Provenance: each value below was estimated by a machine-learned model emulating the named method, and none was calculated or measured. Some random noise has been added.

The ML-predicted r2SCAN number for the relaxed work of separation (impurity left on the energetically preferred surface) of Zn(0001)/C-ended tungsten carbide-type WC(0001) with an amount of B equivalent to 1/3 ML between film and substrate (remark: not checked against measurements) is 1.04 J/m².
Using ML-predicted r2SCAN+rVV10, we find that the relaxed work of separation (cost per unit area of detaching the film, with the impurity on the more favourable face) for an interface holding S at an areal density of 11.4 nm^-2 between NiAl(110) and MgF2(110) (rutile structure) (remark: this method failed a lab check: a work of adhesion's change between two substrates) is 0.5 J/m².
With ML-predicted r2SCAN, the work of separation (relaxed, with the impurity staying on whichever surface gives the lower energy) for V(110) on lithium niobate-type LiTaO3(10-10) with C at 4.3 atoms per nm² between them (remark: not checked against measurements) is 1.8 J/m2.
For reference, the ML-predicted r2SCAN interfacial segregation energy (energy at the preferred interface site, taking the semiconductor interior as zero) for the B interstitial at the interface between Er3Si5 and Si(110) (remark: an idealized interface) is -4.4 eV.
For the nearest-neighbour configuration of Cr substituting for Hf and Cu occupying one Hf site in HfO2 (P21/c), ML-predicted HSE06 gives the complex binding energy (sum of the two neutral formation energies minus that of the neutral pair) as about 1.71 eV.
The ML-predicted r2SCAN data give the segregation energy per dopant atom for an extra S atom between lattice sites at the junction of amorphous La0.6Al0.4O1.5 and Ge(001) (remark: an idealized interface; a learned potential made the glass) as -2.1 eV.
Evaluating the relaxed film-substrate work of separation for the Ag(001)/corundum-type In2O3(0001) boundary decorated with Cl at a dose of 3.2e14 cm^-2 (remark: this method failed a lab check: a work of adhesion's change between two substrates) with ML-predicted r2SCAN+rVV10 gives 0.9 J/m².
